The numbers that follow are not calculations or measurements: all are machine-learned estimates of what the specified method would give. Some random noise has been added.

For the best-site segregation energy (interface minus semiconductor interior) for the Li interstitial at the interface of Si(111) with an overlayer of TiC (rock salt) (remark: an idealized interface), the ML-r²SCAN value is about -0.20 eV.
Going by ML-r²SCAN+rVV10, the relaxed separation work (lower of the values for leaving the impurity on the film or on the substrate) for the Ru(0001)/Zr-terminated CaZrO3(010) stack with 0.80 ML of C between the layers (remark: this method failed a lab check: a work of adhesion's change between two substrates) should be 2.0 J m⁻².
With ML-r²SCAN, the minimum segregation energy (interface minus semiconductor interior, at the most favourable site) for the N-on-Ge substitution at the interface of Ge(001) with an overlayer of Ta (remark: an idealized interface) is about -4.6 eV.
[ML-r²SCAN] The segregation energy per dopant atom for the Lu/SiGe(110) heterointerface hosting the Pt interstitial (remark: an idealized interface) is about -3.16 eV.
If you need the relaxed adhesion energy (work per area to split the interface, minimized over which surface keeps the impurity) for Ag(111) on MoSi2(001) with S at a dose of 1.3e15 cm^-2 trapped beneath the film (remark: not checked against measurements), ML-r²SCAN gives 0.7 J m⁻².
The ML-HSE06 number for the binding energy of the complex for neutral defects (positive = bound) of Fe_i–La_Ge in zinc-blende SiGe (F-43m, an ordered alloy) is 2.2 eV.
The predicted attachment energy (one extra neutral interstitial joining a neutral cluster, positive if bound) for an extra Fe atom between lattice sites held at a monovacancy with four N substituted in its first shell in Ge, using ML-HSE06, is about 1.3 eV.
For the binding energy of the complex (neutral pair from neutral constituents, positive means attraction) for the La–F complex (LaGe–FGe) in Ge, the ML-HSE06 value is about 3.65 eV.
